Predictions of a model fitted to DFT for known or invented materials (not first-principles results).

| compound | symmetry | method | result |
|---|---|---|---|
| CsSc7Cr4Cl29F2 | C2/m | ML-r2SCAN+U | bulk modulus 17 GPa |
| orthorhombic CaAg$_{2}$PbSe$_{4}$ | No. 23 | ML-r2SCAN+rVV10 | elastic tensor component C$_{12}$ 31 GPa |
| PrW6Se8 | R-3 | ML-r²SCAN | interband part of Im ε(ω) at a photon energy of 1.25 eV 2.7 |
| orthorhombic BeFeNiZn | No. 47 | ML-r²SCAN | log-log slope of magnetic moment versus volume 0.8 |